At the ML-r2SCAN+rVV10 level, K(NH$_3$)$_2$NH$_2$ [#20] shows a predicted energy band gap of 2.84 eV.
At the ML-r2SCAN+D4 level, ordered Al$_6$TiSe$_{5.5}$S$_{5.5}$ [#80] shows a predicted energy band gap of 1.02 eV.
At the ML-r²SCAN level, niobium vanadium iron arsenide (Nb$_{10}$V$_3$Fe$_2$As$_5$) [#160] shows a predicted energy band gap of 0.00 eV.
According to ML-r²SCAN, silver chromium sulfide (Ag$_3$CrS$_4$) [#31] has a predicted energy band gap of 0.00 eV.
At the ML-rev-vdW-DF2 level, GeB$_2$S$_2$O$_8$Cl$_6$ [#9] shows a predicted energy band gap of 3.86 eV.
According to ML-r2SCAN+rVV10, C$_{18}$H$_{13}$NO$_2$ [#2] has a predicted energy band gap of 2.48 eV.
At the ML-r2SCAN+D4 level, AgBrCl$_4$ [#4] shows a predicted energy band gap of 1.56 eV.
According to ML-r²SCAN, yttrium gallium oxide (YGaO$_3$) [#167] has a predicted energy band gap of 4.79 eV.
At the ML-r²SCAN level, Al6Ni2Sn [Immm] shows a predicted energy band gap of 0.00 eV.
At the ML-r2SCAN+rVV10 level, Sm$_3$Tl$_8$BiTe$_6$Se$_4$ [#4] (remark: 4f levels left out) shows a predicted energy band gap of 0.81 eV.
According to ML-GGA-PBEsol, cesium rubidium gold oxide (Cs$_8$RbAuO) [#162] has a predicted energy band gap of 0.00 eV.
At the ML-r2SCAN+rVV10 level, Ba$_4$PtSBr$_2$ [#10] shows a predicted energy band gap of 0.00 eV.